Estimated by a model fitted to DFT

crystal	space group	case	theory	remark	result
C	Fd-3m	N on C's site next to Si on C's site	surrogate hybrid DFT (HSE06)	-	binding energy (positive if they attract) (Fermi level at mid-gap) 1.14 eV
MgO	Fm-3m	Mn migration by the vacancy mechanism, rock-salt, on Mg's site, paired with a vacancy of Mg, charge 0	ML-predicted hybrid DFT (HSE06)	-	migration barrier 2.54 eV
wurtzite AlN	-	indium-lithium pair (InAl–LiAl)	ML-hybrid DFT (HSE06)	-	binding energy (positive if they attract) (In_Al(0) + Li_Al(-2) → In_Al–Li_Al(-2)) 0.02 eV
GaP	F4̄3m, #216	interstitial ruthenium (Ruᵢ) diffusion, zinc-blende, neutral charge state	surrogate DFT (r2SCAN)	-	migration barrier 0.92 eV
beta-Si3N4	P63/m	Sn on Si's site next to Zr on Si's site	ML-estimated hybrid DFT (HSE06)	shallow levels aren't counted	transition level above valence band (+1/0) 0 eV
InGaZnO₄	P2/m, #10	fluorine-phosphorus pair (FO–PGa), an ordered alloy	ML-hybrid DFT (HSE06)	shallow levels aren't counted	transition level above valence band (+3/+1) 2.34 eV
2H-MoS2	P63/mmc	Y on Mo's site next to Y on Mo's site	ML-predicted hybrid DFT (HSE06)	shallow levels aren't counted	transition level above valence band (-2/-3) 1.05 eV
wurtzite GaN	P63mc	Fe on Ga's site next to Na on Ga's site	ML-predicted hybrid DFT (HSE06)	-	binding energy (positive if they attract) (Fe_Ga(0) + Na_Ga(+1) → Fe_Ga–Na_Ga(+1)) 0.46 eV
Si₂N₂O	Cmc2₁, #36	vacancy-manganese pair (v(N)–Mnᵢ)	ML-hybrid DFT (HSE06)	shallow levels aren't counted	transition level above valence band (0/-1) 4.78 eV
CaF₂	Fm3̄m, #225	interstitial bromine (Brᵢ) diffusion, fluorite-type, 1- charge state	ML-estimated DFT (r2SCAN)	-	migration barrier 0.87 eV
Au	Fm3̄m, #225	interstitial fluorine (Fᵢ) diffusion, fcc	estimated DFT (r2SCAN)	-	migration barrier 0.35 eV
hafnon (HfSiO₄)	-	antimony-hydrogen pair (Sb(Si)–Hᵢ)	estimated hybrid DFT (HSE06)	-	binding energy (positive if they attract) (Sb_Si(+1) + H_i(-1) → Sb_Si–H_i(0)) 1.83 eV
ordered Hf₀.₅Zr₀.₅O₂	Pc, #7	beryllium-lanthanum pair (BeZr–LaHf), an ordered alloy	estimated hybrid DFT (HSE06)	-	binding energy (positive if they attract) (Be_Zr(0) + La_Hf(-1) → Be_Zr–La_Hf(-1)) 1.44 eV
2H-WSe₂	-	tin-nitrogen pair (Sn(W)–Nᵢ)	ML-estimated hybrid DFT (HSE06)	-	binding energy (positive if they attract) (Fermi level at the valence band's top) 0.76 eV
BeO	P63mc	S migration by the vacancy mechanism, wurtzite, on O's site, paired with a vacancy of O, charge +2	ML-predicted hybrid DFT (HSE06)	-	migration barrier 2.59 eV
2H-WS2	P63/mmc	Cl on S's site next to interstitial Cr	ML-hybrid DFT (HSE06)	shallow levels aren't counted	transition level above valence band (+2/+1) 0.35 eV
cubic Sc₂O₃	-	phosphorus-copper pair (P(Sc)–Cuᵢ)	surrogate hybrid DFT (HSE06)	shallow levels aren't counted	transition level below conduction band (-1/-3) 0.71 eV
beta-Ga₂O₃	C2/m, #12	arsenic-chlorine pair (AsO–ClO)	surrogate hybrid DFT (HSE06)	shallow levels aren't counted	transition level above valence band (+6/+4) 0.79 eV
ZrSiO4	I41/amd	Hf on Si's site next to Mg on Zr's site	ML-hybrid DFT (HSE06)	shallow levels aren't counted	transition level above valence band (+1/0) 0.46 eV
bixbyite In₂O₃	Ia3̄, #206	germanium-manganese pair (GeIn–MnIn)	ML-hybrid DFT (HSE06)	shallow levels aren't counted	transition level above valence band (+2/+1) 1.19 eV
B4 ZnO	-	fluorine-gallium pair (FO–GaO)	ML-hybrid DFT (HSE06)	-	binding energy (positive if they attract) (Fermi level at mid-gap) -0.12 eV
Mo	Im3̄m, #229	vacancy-assisted diffusion of substitutional arsenic on molybdenum sites, bcc	ML-DFT (r2SCAN)	-	migration barrier 1.56 eV
La₂O₃	P3̄m1, #164	vacancy-assisted diffusion of substitutional carbon on oxygen sites, hexagonal, 2- charge state	ML-estimated DFT (r2SCAN)	-	migration barrier 2.43 eV
baddeleyite (ZrO₂)	-	arsenic-fluorine pair (As(O)–Fᵢ)	surrogate hybrid DFT (HSE06)	-	binding energy (positive if they attract) (Fermi level at the host's own trapped hole's level) -0.1 eV
rhombohedral perovskite LaAlO₃	-	carbon-hydrogen pair (C(La)–Hᵢ)	surrogate hybrid DFT (HSE06)	-	binding energy (positive if they attract) (between neutral defects) 4.49 eV
3C-SiC	F-43m	interstitial Cl next to interstitial H	estimated hybrid DFT (HSE06)	-	binding energy (positive if they attract) (Cl_i(+1) + H_i(-1) → Cl_i–H_i(0)) 1.53 eV
cubic BN	-	tin-titanium pair (SnB–TiB)	estimated hybrid DFT (HSE06)	-	binding energy (positive if they attract) (Sn_B(+1) + Ti_B(+1) → Sn_B–Ti_B(+2)) -0.65 eV
HfO₂	Pca2₁, #29	interstitial ruthenium (Ruᵢ) diffusion, polar orthorhombic, 1+ charge state	ML-estimated DFT (r2SCAN)	-	migration barrier 2.46 eV
diamond-cubic Ge	Fd3̄m, #227	arsenic-sodium pair (As(Ge)–Naᵢ)	ML-hybrid DFT (HSE06)	-	binding energy (positive if they attract) (As_Ge(+1) + Na_i(+1) + 2 e⁻ → As_Ge–Na_i(0)) 0.11 eV
zinc-blende CdTe	F-43m	Hf on Cd's site next to a vacancy of Te	surrogate hybrid DFT (HSE06)	shallow levels aren't counted	transition level above valence band (+2/+1) 1.35 eV
c-Si	-	tellurium-lithium pair (Te(Si)–Liᵢ)	ML-estimated hybrid DFT (HSE06)	-	binding energy (positive if they attract) (Fermi level at the conduction band's bottom) 0.43 eV
ZnS	F-43m	Hf migration by the vacancy mechanism, zinc-blende, on Zn's site, paired with a vacancy of Zn, charge 0	surrogate hybrid DFT (HSE06)	-	migration barrier 1.6 eV